Estimates, from a fitted model

For each compound: ML-estimated band gap E_g [electron volts]; ML-estimated high-frequency dielectric constant
LiInBr4 4.2 3.2
Ni2.25Zn0.75TeO6 2.8 4.2
AgSb(PSe3)2 1.7 10
Hg2Si0.6Ge0.4Se4 1.4 9
In0.99Ga0.01SbSe3 1.2 12
KSc(SO3)2 5.6 2.8
Te0.93Se0.07 0.40 25
TmScO3 5.9 4.1
Al0.95In0.05S 2.7 6.2
Ba2Os2O7 [Fd-3m] 0.10 9
Zr0.08Hf0.92CdO3 4.2 4.2
Rb2Nd2Ti3O10 3.4 4.4
Er(AlSe2)3 2.5 5.8
Na3Mg3In5HgS13 2.7 5.6
KAlI3 3.4 3.7
ScAgTe2 0.79 11